# Properties predicted by machine learning for materials that may not exist

- Mg3CdO4 in Pm-3m: ML-r²SCANh static ε<sub>r</sub> 15
- Ba3SeS2 in P-3m1: ML-r²SCAN and r²SCAN+rVV10 static ε<sub>r</sub> 12
- monoclinic B2 Hf1 O5 in P2<sub>1</sub>/c, No. 14: ML-DFT-r2SCAN static ε<sub>r</sub> 11
- CaCu2O3 in Cmmm: ML-r²SCAN and HSE06 static ε<sub>r</sub> 12
- Bi4Sn3O12 in I-43d: ML-r²SCANh static ε<sub>r</sub> 15
- Zn2MoO5 in Pnma: ML-r²SCANh static ε<sub>r</sub> 12
- TiVO4(NO3) in Imm2: ML-r²SCANh static ε<sub>r</sub> 16
- orthorhombic Ba1 O2 P1 U1 in Cmcm, No. 63: ML-DFT-r2SCAN static ε<sub>r</sub> 21